Surrogate-model predictions

At the ML-estimated r²SCAN level, Nb migration by the interstitial mechanism in Ga2O3 (C2/m) (β-phase, charge +5) shows a migration barrier of 1.63 eV. According to estimated HSE06, interstitial Na next to interstitial O in zinc-blende AlAs (F-43m) has a pair binding energy (neutral pair from neutral constituents, energy cost of separating the pair) of 0.29 eV.